Approximate values from a learned model for known or invented materials (not first-principles results)

Q: What does ML-r2SCAN give for amorphous SiO2/HfO2 with an oxide layer of 75% Ac and 25% Ge (remark: a learned potential made the glass; this method failed a lab check; the HfO2 is largely crystalline)?
A: The threshold shift is -0.53 V.

Task: estimate the ML-r2SCAN result for (Bi,Sn)O_x-inserted amorphous SiO2/HfO2 (inserted cations: 50% Bi, 50% Sn) (remark: a learned potential made the glass; this method failed a lab check; the HfO2 is largely crystalline).
Answer: threshold shift -0.37 V

Q: What does ML-r2SCAN give for amorphous SiO2/HfO2 with an oxide layer of 50% Cs and 50% Sn (remark: a learned potential made the glass; this method failed a lab check; the HfO2 is largely crystalline)?
A: The threshold shift is -1.17 V.

Q: What does ML-r2SCAN give for a-SiO2/a-HfO2 (oxide layer: 50% Be + 50% Ho, 10.9×10¹⁴ cations/cm²) (remark: a learned potential made the glass; this method failed a lab check; the HfO2 is largely crystalline)?
A: The threshold shift is -0.18 V.